Estimated by a model fitted to DFT

Crystal	Method	Remark	Work of separation [J/m²]
B2 TiTc(100)/rhombohedral NaRhO2(10-14) interface	ML-estimated r²SCAN+rVV10	this method failed a lab check: work of separation	4.48
tetragonal MnIr(101)/cubic LaCd(100) interface	ML-estimated r²SCAN+rVV10	-	2.95